Zr2SeS6 [C2/m], sulfur diffusion via vacancies, path: the easiest | ML-r2SCAN+rVV10 on a learned potential's paths | E_mig 1.13 eV
Hf3ZrSiGe3 [Pnma], diffusion of interstitial germanium, path: the easiest | ML-r2SCAN on a learned potential's paths | E_mig 0.57 eV
Ba3La3Ta3SiO13 [Pc], Si migration by the interstitial mechanism, charge: 2, path: the easiest | ML-r2SCAN on a learned potential's paths | E_mig 1.02 eV
C14F14AgY5O3 [P2/c], silver diffusion via vacancies, ion charge: 1, path: the easiest | ML-HSE06 on a learned potential's paths | E_mig 1.32 eV
Ba2Mg14Al2O19 [P-1], Mg migration by the vacancy mechanism, charge: 2, path: the easiest | ML-HSE06 on a learned potential's paths | E_mig 1.70 eV
CaCu3Ti4O12 [P4/mmm], calcium diffusion via vacancies, ion charge: 2, path: the easiest | ML-r2SCAN on a learned potential's paths | E_mig 3.78 eV
K3AsO4 [P-43n], potassium diffusion via vacancies, ion charge: 1, path: the easiest | ML-HSE06 on a learned potential's paths | E_mig 0.33 eV
NbN2 [C2/m], nitrogen diffusion via vacancies, path: the easiest | ML-r2SCAN on a learned potential's paths | E_mig 1.24 eV
TaPt5 [R3], diffusion of interstitial tantalum, path: the easiest | ML-r2SCAN on a learned potential's paths | E_mig 1.48 eV
Y(SeO3)F [P21/m], selenium diffusion via vacancies, ion charge: 2, path: the easiest | ML-HSE06 on a learned potential's paths | E_mig 1.41 eV
K4Nd2ThPt2O11 [P-1], thorium diffusion via vacancies, ion charge: 3, path: the easiest | ML-r2SCAN+U on a learned potential's paths | E_mig 2.65 eV
La6Ag2C [P21/c], Ag migration by the interstitial mechanism, path: the easiest | ML-r2SCAN on a learned potential's paths | E_mig 0.38 eV
Co [P63/mmc], cobalt diffusion via vacancies, path: the easiest | ML-r2SCAN on a learned potential's paths | E_mig 0.76 eV
HfB2 [I41/amd], diffusion of interstitial boron, path: the easiest | ML-r2SCAN on a learned potential's paths | E_mig 0.37 eV
Ti6BeSe2 [P-62m], Se migration by the vacancy mechanism, path: the easiest | ML-r2SCAN on a learned potential's paths | E_mig 2.03 eV
CaAg2GeTe4 [I-42m], tellurium diffusion via vacancies, ion charge: -2, path: the easiest | ML-r2SCAN+rVV10 on a learned potential's paths | E_mig 0.51 eV
KBaCa4HgAs4 [F-43m], mercury diffusion via vacancies, ion charge: 2, path: the easiest | ML-HSE06 on a learned potential's paths | E_mig 1.36 eV
NbRu3 [Pm-3m], Ru migration by the interstitial mechanism, path: the easiest | ML-r2SCAN on a learned potential's paths | E_mig 0.46 eV
BaLa2O4 [Pnma], oxygen diffusion via vacancies, ion charge: -2, path: the easiest | ML-HSE06 on a learned potential's paths | E_mig 0.39 eV
YNbO4 [C2/c], oxygen diffusion via vacancies, ion charge: -2, path: the easiest | ML-HSE06 on a learned potential's paths | E_mig 0.62 eV
AlSb [F-43m], Al migration by the vacancy mechanism, charge: 3, path: the easiest | ML-r2SCAN on a learned potential's paths | E_mig 1.66 eV
Sr3Hf2O7 [Cmcm], oxygen diffusion via vacancies, ion charge: -2, path: the easiest | ML-r2SCAN on a learned potential's paths | E_mig 0.63 eV
Si30FeCrO32 [Pmmm], Si migration by the vacancy mechanism, charge: 2, path: the easiest | ML-r2SCAN+U on a learned potential's paths | E_mig 1.75 eV
SrO [Fm-3m], oxygen diffusion via vacancies, ion charge: -2, path: the easiest | ML-HSE06 on a learned potential's paths | E_mig 1.59 eV